1L Bi2Se3 contacted by Ag(110) was studied in ML-r²SCAN+rVV10 with HSE06 band edges (remark: this method failed a lab check), where its Schottky barrier to the conduction band equals -0.89 eV.